Machine-learning estimates, not calculations

crystal, functional, remark, work of separation [J/m²]
cubic HfO₂(111)/KAuO₂(011), surrogate r2SCAN+rVV10, -, 0.9
YZn(110)/CuBSe₂(101), surrogate r2SCAN+rVV10, this method failed a lab check: work of separation, 2.07
AgCl(100)/Cu₂ZnSnS₄(100), surrogate r2SCAN+rVV10, -, 0.66
Fd-3m Bi2Ir2O7(111) on P21/m Ir4Si5(100), surrogate r2SCAN+rVV10, -, 2.44
NbAs₂(001)/Cu₃TaSe₄(110), surrogate r2SCAN+rVV10, this method failed a lab check: work of separation, 1.14
MgTiO₃(0001)–Na(110) interface, surrogate r2SCAN+rVV10, this method failed a lab check: a work of adhesion's change between two substrates, 1.02
NbB₂(0001)/AlGaN₂(010) [wurtzite (10-10)], surrogate r2SCAN+rVV10, this method failed a lab check: work of separation, 3.2
Cr₅B₃(112)/Tm₂O₂S(0001), surrogate r2SCAN+rVV10, this method failed a lab check: work of separation, 2.61
fcc Co(100)/Ba₃SiO₅(112), surrogate r2SCAN+rVV10, this method failed a lab check: work of separation, 0.32
TaB₂(101̄2)/IrGe₄(101̄0), surrogate r2SCAN+rVV10, -, 3.17
Co₂MnGe(100)/LaPt₂(100), surrogate r2SCAN+rVV10, -, 3.61
P4/mmm NbIr(101) on Pnma PtSi(100), surrogate r2SCAN+rVV10, -, 3.84
P6/mmm LaGa2(10-11) on P63/mmc Nb2GaC(0001), surrogate r2SCAN+rVV10, -, 3.16
P63mc ZnO(0001)A on Fm-3m RbCl(100), surrogate r2SCAN+rVV10, -, 0.53
Fm-3m Pd(100) on P4/mbm Hf3Si2(111), surrogate r2SCAN+rVV10, -, 4.95
Tl(0001) on TiO2(110) (rutile structure), surrogate r2SCAN+rVV10, this method failed a lab check: a work of adhesion's change between two substrates, 0.83
R-3m Sr3V2O8(0001) on P4/nmm LaOCl(001), surrogate r2SCAN+rVV10, -, 0.3
Al(111)/LiZn(111), surrogate r2SCAN+rVV10, -, 1.32
Fe₃C(010)/SnSb₂Te₄(0001), surrogate r2SCAN+rVV10, this method failed a lab check: work of separation, 1.64
Fm-3m ZrN(100) on Pnma ZrPtGe(001), surrogate r2SCAN+rVV10, -, 2.47
Ti₄O₅(001)/RbBr(100), surrogate r2SCAN+rVV10, this method failed a lab check: work of separation, 0.6
Ta(110)/Ti₂GaC(0001), surrogate r2SCAN+rVV10, -, 4.85
VN(100)/LaSb(100), surrogate r2SCAN+rVV10, -, 1.12
P4/nmm PrOI(001) on P21/m Bi2In4S9(100), surrogate r2SCAN+rVV10, -, 0.22
MgF₂(100)/Ca₃PN(100), surrogate r2SCAN+rVV10, -, 0.95
TiAl(101) on RuB2(110) (ruthenium diboride structure), surrogate r2SCAN+rVV10, "this method has passed no lab check, and failed one on pairs that react", 4.3
W₅Si₃(100)/TaP(001), surrogate r2SCAN+rVV10, -, 4.64
Pm-3m SmRh(110) on P4/mmm CoPt(001), surrogate r2SCAN+rVV10, -, 3.75
Ti₅Si₃(101̄0)/TaNi₂(001), surrogate r2SCAN+rVV10, -, 4.62
Mo₂N(001)/BaPd(010), surrogate r2SCAN+rVV10, -, 1.21
VB(010)/BaI₂(100), surrogate r2SCAN+rVV10, this method failed a lab check: work of separation, 0.88
WSi₂(110)–Ir(111) interface, surrogate r2SCAN+rVV10, "this method has passed no lab check, and failed one on pairs that react", 4.75